Calculated results with some random noise added

Q: What does approximate HSE06 give for Ca occupying one Hf site immediately neighbouring substitutional In on the Hf site in baddeleyite-type HfO2 (remark: the host may rearrange around Ca_Hf–In_Hf(-1))?
A: The ε(-1/-3) above the valence band maximum is 2.06 eV.

Q: What does approximate HSE06 give for the Be-on-Ga substitution and Zn substituting for Ga on neighbouring sites in β-Ga2O3 (remark: the host may rearrange around Be_Ga–Zn_Ga(+2); the host may rearrange around Be_Ga–Zn_Ga(+1))?
A: The thermodynamic +2/+1 level above the valence band is 0.46 eV.

Task: estimate the approximate HSE06 result for the Y-on-Al substitution next to the La_Al substitutional defect in corundum (Al2O3).
Answer: thermodynamic charge transition level (+2/+1) from the valence band 0.74 eV

Q: What does approximate HSE06 give for a nearest-neighbor pair of S substituting for C and a P_C substitution in diamond (remark: P_C–S_C(+3) may not be converged)?
A: The (+3/+2) level measured from the valence band maximum is 1.38 eV.

Q: What does approximate HSE06 give for a C_N substitution next to O substituting for N in β-Si3N4?
A: The location of ε(+2/+1) above the valence band edge is 0.23 eV.

Q: What does approximate HSE06 give for a nearest-neighbor pair of a missing Sn atom and F in place of one O atom in rutile SnO2 (remark: F_O–v_Sn can rearrange into a lower defect)?
A: The -2/-3 level relative to the VBM is 2.3 eV.

Task: estimate the approximate HSE06 result for Cl at a site normally held by C as a nearest neighbour of N substituting for C in 4H-SiC.
Answer: ε(0/-1) above the valence band maximum 3.16 eV

Task: estimate the approximate HSE06 result for hafnium replacing an aluminum atom beside carbon on the nitrogen site in wurtzite AlN.
Answer: thermodynamic +1/0 level above the valence band 0.61 eV

Q: What does approximate HSE06 give for the first-neighbour pair formed by H at an interstitial site and an empty Si lattice site in diamond cubic Si (Fd-3m)?
A: The +1/0 level relative to the VBM is -0.62 eV.

Task: estimate the approximate HSE06 result for a nearest-neighbor pair of a H_i interstitial and a silicon atom occupying a zinc site in wurtzite ZnO (P63mc).
Answer: (+3/+1) level measured from the valence band maximum 2.38 eV

Q: What does approximate HSE06 give for N on O's site in cubic Y2O3 (Ia-3)?
A: The +4/+2 level relative to the VBM is 1.15 eV.

Q: What does approximate HSE06 give for a complex of an Al_Ti substitution and Nb replacing a Ti atom in anatase TiO2 (remark: the host may rearrange around Al_Ti–Nb_Ti(+2))?
A: The +2/+1 ionization level above the VBM is 0.6 eV.